Machine-learning estimates, not calculations

We ran ML-predicted r²SCAN+rVV10 on P6/mmm ZrB₂(101̄1)/Fm3̄m Ag(110) and found that its work of separation is 2.2 J/m². We ran ML-predicted r²SCAN+rVV10 on P6₃/mmc Nb₂GaC(0001)/I4̄ Zr₃Te(110) and found that its work of separation is 4.39 J/m². We ran ML-predicted r²SCAN+rVV10 on Pm3̄m Ca₃PN(100)/F4̄3m InAs(110) and found that its work of separation is 1.09 J/m². We ran ML-predicted r²SCAN+rVV10 on P63/mmc Ru(0001) on I41md NbAs(001) and found that its work of separation is 5.3 J/m².